TiSe2(0001) deposited on Si(111)
functional: ML-r²SCAN+rVV10
remark: this method failed a lab check
interfacial work of separation: 1.20 J m⁻²

a-Ta–Zr–Ti–Hf–O (13.4 at.% Ta, 8.4 at.% Zr, 5.6 at.% Ti, 3.7 at.% Hf and 68.9 at.% O)
functional: ML-r2SCAN meta-GGA
remark: a learned potential made the glass
static k value: 21.2

CuCrO2(1-102) on a SnO2(100) substrate
functional: ML-r²SCAN+rVV10 with HSE06 band edges
barrier height for holes going from CuCrO2 to SnO2: 2.07 eV

a-Si–Zr–Al–O (23.9 at.% Si, 7.4 at.% Zr, 2.4 at.% Al and 66.3 at.% O)
functional: ML-r²SCAN+rVV10
remark: a learned potential made the glass
energy of formation: -3.11 eV/atom

C2/c SrGa4O7(110) on Pn-3m SiC2N4(110)
functional: ML-r²SCAN+rVV10 with HSE06 band edges
barrier height for holes going from SrGa4O7 to SiC2N4: -0.46 eV

Cs3AcSc2O6 in P-3m1
functional: ML-r2SCAN meta-GGA
hole effective mass: 2.31 m_e

Pt(001) on Ta-ended TaB2(0001) (aluminium diboride structure)
functional: ML-r²SCAN+rVV10
remark: this method failed a lab check
interfacial work of separation: 6.31 J m⁻²

Hg3MoSe2F6 in #2
functional: ML-r²SCAN+U
estimated energy gap: 1.56 eV

HfTiCuRh in #99
functional: ML-r2SCAN meta-GGA
ω_p: 3.78 eV

Zr3InN (001) in #63
functional: ML-r2SCAN meta-GGA
surface energy per unit area: 1.85 J m⁻²

BaTi gate electrode on amorphous HfSiO4, interfacial oxygen 2 nm⁻²
functional: ML-r2SCAN meta-GGA
remark: a learned potential made the glass
work of separation W_sep without relaxation: 2.49 J m⁻²

Si0.5Ge0.40625Sn0.09375/Sn0.09375Si0.90625, (001) orientation, at the in-plane lattice constant of Si
functional: ML-HSE06+SOC
remark: this method failed a lab check
barrier height for holes going from Si0.5Ge0.40625Sn0.09375 to Si0.90625Sn0.09375: 0.37 eV